Estimates for ideal, clean interfaces

Calculations on Fm-3m PaN(100) on Fd-3m Gd2Ti2O7(110) with surrogate r2SCAN+rVV10 (remark: this method failed a lab check: work of separation) yield a W$_{sep}$ of 2.07 J m⁻².

With surrogate r2SCAN+rVV10, we obtain for IrO$_2$(100)/tetragonal HfO$_2$(001) (remark: this method failed a lab check: work of separation) a W$_{sep}$ of 2.48 J m⁻².

Calculations on P-6m2 TaN(10-10) on Pnma CsPbBr3(010) with surrogate r2SCAN+rVV10 (remark: this method failed a lab check: work of separation) yield a W$_{sep}$ of 0.4 J m⁻².

Calculations on Ce(111)/MnP-type PtSi(210) with surrogate r2SCAN+rVV10 (remark: this method has passed no lab check, and failed one on pairs that react) yield a W$_{sep}$ of 3.11 J m⁻².